Predictions of a model fitted to DFT for real and hypothetical materials.

With ML-r2SCAN, we obtain for Ba2La9Si6Sn8Pd14 (P63mc) an elastic constant C<sub>44</sub> of 34 GPa.